LaGdGa2O2Cr2 (room temperature) — ML-estimated Debye temperature: 317 kelvin
Nb2InO (room temperature) — ML-estimated Debye temperature: 350 kelvin